The following values are all machine-learning estimates of the named functional's results, rather than calculations or measurements. Some random noise has been added.

For a complex of one vacancy and two In and two Al on adjoining lattice sites in Si (remark: all defects neutral), the total binding energy at the estimated HSE06 level of theory is 5.7 eV.
System: one Cr atom in place of a host Si atom and Cu at an interstitial site in adjacent positions in the Si (Fd-3m) lattice; functional: estimated HSE06; binding energy (energy released when two neutral defects form a neutral pair): 2.6 eV.
Using estimated HSE06, we find that the neutral-pair binding energy for a single Li atom replacing Ge in the first coordination shell of La on a host lattice site in germanium is about 2.7 eV.
Note on the Na_i defect and Ga on the Ge sublattice side by side in SiGe: binding energy (cost of moving the two defects far apart, all species neutral) with estimated HSE06 is 1.55 eV.
Property: pairwise binding energy; system: a defect pair in SiGe, ordered as zinc blende (the real alloy is random) with a single Ag atom replacing Si next to the Au_Ge substitutional defect (remark: all defects neutral); estimated HSE06 value: 0.9 eV.
Property: pairwise binding energy; system: SiGe (F-43m) containing a single Cd atom replacing Si and one Ru atom in place of a host Ge atom as nearest neighbours (remark: all defects neutral); estimated HSE06 value: -0.06 eV.
Result for SiGe, ordered as zinc blende (the real alloy is random) containing the Ru-on-Si substitution and Ru on the Si sublattice as nearest neighbours, estimated HSE06 level, pairing energy (isolated neutral defects minus neutral pair, positive if bound): 0.36 eV.
The entry for Zr at an interstitial site in the first coordination shell of substitutional Ag on the Si site in SiGe records the estimated HSE06 pairing energy (isolated neutral defects minus neutral pair, positive if bound) as about 2.3 eV.
Within the estimated HSE06 approximation, the sequential binding energy (energy with which the preformed neutral cluster holds one further neutral interstitial) for Si (Fd-3m) containing an extra Ru atom between lattice sites attached to the Bi3V cluster takes the value about 1.9 eV.
For a single Pt interstitial trapped by the dopant-decorated vacancy Se3V in Si (Fd-3m), we find the estimated HSE06 sequential binding energy (energy with which the preformed neutral cluster holds one further neutral interstitial) to be about 1.81 eV.
Modelling an extra B atom between lattice sites trapped by a single Ge4V defect in silicon with estimated HSE06, one finds that the trap binding energy (last interstitial only, all species neutral, positive if trapped) is 6.7 eV.
With the estimated HSE06 functional, the binding energy (cost of moving the two defects far apart, all species neutral) for SiGe (F-43m) with Sc at an interstitial site sitting right next to the B_Ge substitutional defect works out to 1.13 eV.
Going by estimated HSE06, the defect-defect binding energy for Ru substituting for Si as a nearest neighbour of one vanadium atom in an interstitial position in SiGe (remark: all defects neutral) should be about 1.9 eV.
Question: For the Cd-on-Ge substitution with a single H atom replacing Si as its nearest neighbour in SiGe, what is the binding energy (drop in energy from two distant neutral defects to one neutral pair) in estimated HSE06? Answer: about 1.6 eV.
